Fe3GeSb2 in Cmmm, (110) surface | ML-DFT-PBEsol | surface energy per unit area: 0.83 J/m^2
RbSmS2(0001)/MgRh2O4(111) heterojunction | ML-r²SCAN+rVV10 with HSE06 band edges (remark: 4f levels left out) | valence band offset ΔEv (positive if lower in the substrate): -0.31 eV
LaZn14Si17 in P3m1 | ML-DFT-r2SCAN | estimated band gap: 0.00 eV
Y6Mg9Al5Zn4Ga6 in P63/mmc | ML-r²SCAN+rVV10 | modulus of elasticity in shear: 48.7 GPa
amorphous SiO2/HfO2 stack with an oxide layer whose cations are 50% magnesium and 50% tin | ML-DFT-r2SCAN (remark: a learned potential made the glass; this method failed a lab check; the HfO2 is largely crystalline) | change in threshold voltage: -0.164 V
β-Al0.5Ga1.5O3/β-Al0.5In0.25Ga1.25O3 on β-Al0.75Ga1.25O3(−201) | an ML model of a dielectric-dependent hybrid with spin–orbit coupling (remark: this method failed a lab check) | conduction band offset ΔEc (positive if lower in the first layer): -0.12 eV
HfZr3Sc6C7 in Cmmm | ML-DFT-r2SCAN | estimated band gap: 0.00 eV
CaIn electrode on HfO2 | ML-DFT-r2SCAN (remark: a learned potential made the glass; this method failed a lab check) | effective gate work function φm,eff: 3.28 eV
Zr4Fe2N in Fd-3m | ML-DFT-r2SCAN (remark: without LO-TO splitting) | highest optical phonon frequency at Γ: 502 cm-1
amorphous Al72Ti21Si7 oxide | ML-r²SCAN+rVV10 (remark: a learned potential made the glass) | density: 3.30 g/cm³
Cmce BaB2Se6(001) on Pmc21 ScAlN2(110) [wurtzite (10-10)] | ML-r²SCAN+rVV10 with HSE06 band edges | valence band offset ΔEv (positive if lower in the substrate): -0.09 eV
LaTaRuAs2 in I-4m2 | ML-DFT-r2SCAN | estimated band gap: 0.00 eV
Sb28As10Si5Te49Se8 glass | ML-DFT-HSE06 (remark: a learned potential made the glass) | estimated Eg excluding tail states: 1.38 eV
interface of GaAs with In0.1875Al0.8125As0.6875Sb0.3125, pseudomorphic on InP(001) | ML-HSE06 with spin–orbit coupling (remark: this method failed a lab check) | conduction band offset ΔEc (positive if lower in the first layer): 0.70 eV
Sr2CuZn3 in Fmmm, neutral Zn vacancy, Zn-rich | ML-DFT-r2SCAN | ΔEf: 0.73 eV
Os3Ba on amorphous HfO2 | ML-DFT-r2SCAN (remark: a learned potential made the glass; this method failed a lab check) | effective gate work function φm,eff: 3.37 eV
Nb6C5 on an InAlAs2(001) substrate | ML-DFT-r2SCAN | γ_int: 1.18 J/m^2
K2TeO4 in C2/m | ML-DFT-r2SCAN | effective mass of electrons: 0.63 m0
Pm-3m KHgF3(100) on Ibam SiS2(010) | ML-r²SCAN+rVV10 with HSE06 band edges | valence band offset ΔEv (positive if lower in the substrate): 1.22 eV
La3TiSb5 in P63/mcm, La and Ti on each other's sites, charge: 0 | ML-r²SCAN+rVV10 | energy cost of swapping two nearby atoms: 3.39 eV
interface of Zn0.125Cd0.875Se with Al0.375Ga0.625As0.625Sb0.375, pseudomorphic on InP(001) | ML-HSE06 with spin–orbit coupling (remark: this method failed a lab check) | conduction band offset ΔEc (positive if lower in the first layer): 0.80 eV
tetragonal MoO2(001)/SnTe(100) | ML-r²SCAN+rVV10 (remark: this method failed a lab check) | work of separation per unit area: 0.87 J/m^2
amorphous Ba57Zr37Ge6 oxide | ML-DFT-r2SCAN (remark: a learned potential made the glass) | DC dielectric constant: 16.5
InSb/Ge on GaAs(110) | ML-HSE06 with spin–orbit coupling (remark: this method failed a lab check) | valence band offset ΔEv (positive if lower in the second layer): 0.91 eV
InCrW2O8 in P-3m1 | ML-r²SCAN+U | effective mass of electrons: 3.2 m0
Co2SrF6 in P-31m, absolute temperature 300 K | ML-DFT-r2SCAN | κ_lat without phonon-isotope scattering: 3.8 W m-1 K-1
SmAgTe2 in P21/c | ML-r²SCAN+rVV10 | K0: 51.6 GPa
VSb3O7 in P-1 | ML-DFT-r2SCAN (remark: without LO-TO splitting) | highest optical phonon frequency at Γ: 924 cm-1
amorphous Al57Mg24B19 oxide | ML-r²SCAN+rVV10 (remark: a learned potential made the glass) | density: 2.88 g/cm³
interface of Y0.5Bi0.5GaO3 with La0.5Bi0.5LuO3, pseudomorphic on SrTiO3(001) | an ML model of a dielectric-dependent hybrid with spin–orbit coupling (remark: this method failed a lab check) | valence band offset ΔEv (positive if lower in the second layer): -0.16 eV
interface of Si0.5625Ge0.4375 with Si0.71875Ge0.28125, pseudomorphic on Si0.75Ge0.25(001) | ML-HSE06 with spin–orbit coupling (remark: this method failed a lab check) | valence band offset ΔEv (positive if lower in the second layer): 0.16 eV
Sn(SbO3)2 in P21/c, temperature: 300 | ML-r²SCAN+rVV10 | average lattice thermal conductivity κL at 300 K without isotope scattering (Boltzmann transport equation, r2SCAN): 8.4 W m-1 K-1